ML-r2SCAN meta-GGA gives Sr3AuAl in C2/m a DOS at the Fermi level of 0.74 per eV per atom.
ML-r2SCAN meta-GGA predicts that BaTaTiO6 in P-31c has a DOS at the Fermi level of 0.515 per eV per atom.
ML-r2SCAN meta-GGA predicts that ScZn3 in Pmmn has a DOS at the Fermi level of 0.395 per eV per atom.
ML-r2SCAN meta-GGA predicts that MgZr5Ta9W3 in Cm has a DOS at the Fermi level of 1.06 per eV per atom.
ML-r2SCAN+rVV10 predicts that Sr2LaInN in P4/mmm has a DOS at the Fermi level of 0.612 per eV per atom.
ML-r2SCAN+rVV10 predicts that ordered Ba0.75Sr0.25PuAs2 in P-62m has a DOS at the Fermi level of 0.335 per eV per atom.
ML-r2SCAN meta-GGA predicts that chrome carbide in R-3c has a DOS at the Fermi level of 0.545 per eV per atom.
ML-r2SCAN meta-GGA gives Sm3Al6Cu4Ni9 in Cmcm a DOS at the Fermi level of 0.515 per eV per atom.
ML-r2SCAN+rVV10 predicts that MgIn3Te4S2 in Cmcm has a DOS at the Fermi level of 0.183 per eV per atom.
ML-r2SCAN meta-GGA gives Co2AlB2 in I41/amd a DOS at the Fermi level of 0.347 per eV per atom.
ML-r2SCAN meta-GGA predicts that Hf3In3Ga6IrPt4Rh in C2/m has a DOS at the Fermi level of 0.340 per eV per atom.
ML-r2SCAN meta-GGA predicts that La2Co3GaAs4 in P-4m2 has a DOS at the Fermi level of 0.384 per eV per atom.
ML-r2SCAN meta-GGA predicts that La2InNi2Sb4Au in Cmmm has a DOS at the Fermi level of 0.354 per eV per atom.
ML-r2SCAN+rVV10 gives FeSi3Te4 in I4/mmm a DOS at the Fermi level of 0.182 per eV per atom.
ML-r2SCAN meta-GGA predicts that BaIr5Ge7 in Imm2 has a DOS at the Fermi level of 0.230 per eV per atom.
ML-r2SCAN meta-GGA gives Sc3Zn4Al2 in C2/m a DOS at the Fermi level of 0.537 per eV per atom.